Predictions of a model fitted to DFT (not simulated directly)

We ran ML-PBEsol on PdAl3Ge3 (P-3m1) and found that its formation energy is -0.19 eV atom⁻¹.
When the Na interstitial (Na_i) in BiScO3 (R3c) is calculated with an ML model of the study of a defect (r²SCAN, against HSE06's band edges) (remark: further charges may be stable), the defect formation energy (DFE) with EF at the center of the band gap, under defect-favoring growth conditions is 2.21 eV.
When a F monovacancy (V_F) in Ca2BN2F (Pnma) is calculated with ML-DD-RSH-CAM (remark: further charges may be stable), the (0/+) defect level above the top of the valence band is 3.49 eV.
We ran ML-r²SCAN+rVV10 on non-crystalline Se35S24Si21Ge20 (remark: a learned potential made the glass) and found that its per-atom formation energy is -0.35 eV atom⁻¹.
When the (13-1) surface of SrPd3Bi2 (C2/m) is calculated with an ML model of the study of adsorption in HSE06+D4 (starting from r²SCAN's structures), the ΔE_ads of H (HSE06-D4) is -0.17 eV.
When BaCa4Hf2MgSe10 (I-4) is calculated with ML-HSE06, the electronic dielectric constant is 6.51.
We ran ML-r2SCAN on Hf5Rh3 (P4/mmm) and found that its shear modulus of elasticity is 53 GPa.
We ran ML-r2SCAN on FeTi2NbO8 (001) (Amm2) (from the bulk band edges) and found that its valence band maximum below the vacuum level is 7.05 eV.
When LaAlZn3InPd8 (P1) is calculated with ML-r2SCAN, the plasma frequency ωp is 3.89 eV.
We ran ML-r2SCAN on W5Si3N (0001) (P63/mcm) and found that its work function Φ is 4.27 eV.
We ran ML-r2SCAN on Al10Ga5Si3Ge5Bi2 (Cmmm) and found that its bulk modulus is 66 GPa.
When the Sc–Ir antisite pair in Sc5Ir2O12 (C2/m) (charge: 0) is calculated with ML-r2SCAN, the E_f (close antisite pair) is 1.11 eV.
We ran ML-r²SCAN+rVV10 on CuZn(110) on Ti5Si3(10−10) (Mn5Si3 structure) (remark: this method failed a lab check) and found that its work of interfacial separation per unit area is 3.14 J m⁻².
When YSc2Ga6Ni3Rh3 (I-4m2) is calculated with ML-r2SCAN, the plasma frequency ωp is 3.27 eV.
When non-crystalline MgO-Al2O3-SiO2 (molar ratio 50.9:21.2:27.9) is calculated with ML-HSE06 (remark: a learned potential made the glass), the predicted electronic gap counting tail states is 5.11 eV.
When non-crystalline ZnO-Ga2O3-MgO (molar ratio 52.9:17.6:29.4) is calculated with ML-r2SCAN (remark: a learned potential made the glass), the εs is 11.4.